Surrogate-model predictions

estimated HSE06 predicts that a complex of an As_N substitution and a Be_Al substitution in wurtzite AlN has a binding energy for all-neutral constituents of 1.89 eV.
ML-estimated HSE06 gives one As atom in place of a host N atom adjacent to the C_N substitutional defect in h-BN (P63/mmc) a binding energy for E_F pinned at the conduction band's bottom of 0.03 eV.
estimated HSE06 predicts that a complex of an aluminum atom occupying an indium site and silicon on the indium site in InGaZnO4 (P2/m) (an ordered alloy) has a binding energy at E_F = mid-gap of 0.1 eV.
ML-predicted HSE06 gives the Li_Si-O_i complex in beta-Si3N4 (P63/m) an energy gain upon Li_Si(-2) + O_i(0) → Li_Si–O_i(-2) of 1.32 eV.
ML-estimated HSE06 gives the complex formed by vanadium on the carbon site and phosphorus on the carbon site in 4H-SiC (P63mc) an E_bind (P_C (q = +1) + vanadium_C (q = -1) -> (P_C-vanadium_C) (q = 0), energy released on pairing) of 0.46 eV.
ML-HSE06 predicts that Li at a Ga site paired with interstitial Ga in wurtzite GaN has a binding energy at E_F = mid-gap of 5.58 eV.
ML-HSE06 predicts that the Pd_Si-F_i complex in diamond cubic Si (Fd-3m) has an energy gain upon Pd_Si(0) + F_i(-1) → Pd_Si–F_i(-1) of 0.94 eV.
ML-predicted HSE06 gives the H interstitial as a nearest neighbour of the Al-on-Hf substitution in zircon-type HfSiO4 an energy released by the reaction Al_Hf(0) + H_i(+1) → Al_Hf–H_i(+1) of 0.44 eV.
estimated HSE06 predicts that Al on the Ga sublattice in the first coordination shell of a single Sb atom replacing Ga in zinc-blende GaP (F-43m) has a binding energy (Fermi level at the valence band's top) of 0.01 eV.
estimated HSE06 predicts that a Ca atom occupying an In site paired with F on the P site in cubic InP (F-43m) has a charge-conserving binding energy for Ca_In(-1) + F_P(0) → Ca_In–F_P(-1) of 1 eV.
ML-predicted HSE06 gives Zr occupying one Ti site with a single Ti atom replacing Sr as its nearest neighbour in tetragonal SrTiO3 a fixed-charge binding energy for Ti_Sr(+2) + Zr_Ti(0) → Ti_Sr–Zr_Ti(+2) of 0.04 eV.
surrogate HSE06 gives N at an interstitial site in the first coordination shell of a single F atom replacing S in 2H-MoS2 (P63/mmc) a binding energy (positive if they attract) (Fermi level at the conduction band's bottom) of 1.04 eV.
surrogate HSE06 gives substitutional N on the F sublattice beside a Cd_Ca substitution in CaF2 (Fm-3m) a complex binding energy for total charge -2 of 0.96 eV.
surrogate HSE06 predicts that the Zn-on-Zr substitution and Zr at a site normally held by O on neighbouring sites in monoclinic ZrO2 has an energy released by the reaction Zn_Zr(-2) + Zr_O(-1) → Zn_Zr–Zr_O(-3) of 1.18 eV.
ML-HSE06 predicts that the B_In-Be_In pair in cubic In2O3 has a binding energy of the pair in charge state +2 of 0.61 eV.
ML-predicted HSE06 predicts that the Fe_Ti-H_i complex in anatase TiO2 has a pair binding energy (Fe_Ti(-2) + H_i(+1) → Fe_Ti–H_i(-1)) of 0.39 eV.